formula	symmetry	case	functional	result
Ag2As4Si6SrY7	R3m, No. 160	neutral yttrium-site vacancy, Y-rich	ML-DFT (r2SCAN)	ΔEf 4.5 eV
Ag7LaNaS16Y7	P-3m1, No. 164	-	ML-DFT (r2SCAN)	static dielectric constant ε0 16
BeO3Zn2(010) surface	Cc, No. 9	-	ML-r2SCAN+rVV10	VBM depth below vacuum 6.3 eV
B2N6Zr7	P-3m1, No. 164	-	ML-DFT (r2SCAN)	modulus of rigidity (G) 166 GPa